# Predictions of a model fitted to DFT for possibly hypothetical materials (not simulated directly)

According to ML-r2SCAN meta-GGA, Y4TeSe2S (P2/m, No. 10) has an electrical resistivity at 300 K of 60 uOhm cm. At the ML-r2SCAN meta-GGA level, SrLa3Si4 (Imm2) shows an electrical resistivity at 300 K of 86 uOhm cm.